Machine-learning estimates, not calculations

When Cu3Au(111) deposited on Pt3Te4(0001) is calculated with ML-estimated r2SCAN+rVV10, the work of interfacial separation is 1.3 J m-2.

When Im-3m V(100) on P-62m Pd2Si(10-10) is calculated with ML-estimated r2SCAN+rVV10, the work of interfacial separation is 4.2 J m-2.

When CdGeAs2(100) deposited on SrN6(001) is calculated with ML-estimated r2SCAN+rVV10, the work of interfacial separation is 0.7 J m-2.

We ran ML-estimated r2SCAN+rVV10 on TaAs2(10-1) deposited on CdCl2(0001) (remark: this method failed a lab check: work of separation) and found that its work of interfacial separation is 0.2 J m-2.

We ran ML-estimated r2SCAN+rVV10 on R-3c Al2O3(01-12) on R-3c RhF3(01-12) and found that its work of interfacial separation is 1.8 J m-2.

When ZrB2(10-11) deposited on Ta5N6(0001) is calculated with ML-estimated r2SCAN+rVV10, the work of interfacial separation is 3.1 J m-2.

We ran ML-estimated r2SCAN+rVV10 on P213 RhSi(100) on R-3m PtCoO2(11-20) and found that its work of interfacial separation is 2.4 J m-2.

When TaNi2(001) deposited on ZrRu(110) is calculated with ML-estimated r2SCAN+rVV10, the work of interfacial separation is 4.4 J m-2.

We ran ML-estimated r2SCAN+rVV10 on Co2MnSn(100) deposited on TeO3(10-11) (remark: this method failed a lab check: work of separation) and found that its work of interfacial separation is 4.4 J m-2.

We ran ML-estimated r2SCAN+rVV10 on hexagonal YSi2(10-11) deposited on Ta4N5(100) and found that its work of interfacial separation is 1.9 J m-2.

We ran ML-estimated r2SCAN+rVV10 on RhTe(10-11) deposited on Cu3Al(100) and found that its work of interfacial separation is 2.1 J m-2.

When CoPt(001) deposited on ZrSi2(021) is calculated with ML-estimated r2SCAN+rVV10, the work of interfacial separation is 4.1 J m-2.